SrRbTiO6 (strontium rubidium titanium oxide) (P312) / ML-r2SCAN and HSE06 / longitudinal piezoelectric g constant maximised over direction 63 mV m/N
C9H7I2Mo (P-1) / ML-r2SCAN+rVV10 / predicted band gap with SOC 1.28 eV